# Estimates from a network trained on simulations for known or invented materials (not calculations)

1. crystalline WAlC2 electrode on a-Al2O3, with 4.5 O/nm² at the interface: ML-r2SCAN (remark: a learned potential made the glass; this method failed a lab check) eWF 4.1 eV
2. largely disordered AlPd on amorphous HfSiO4: ML-r2SCAN (remark: a learned potential made the glass; this method failed a lab check) eWF 4.2 eV